Machine-learning estimates, not calculations

{"compound": "cubic Nb₃Ge(100)/cubic ScS(100) interface", "method": "surrogate r2SCAN+rVV10", "ideal work of separation (W_sep) [J/m²]": 2}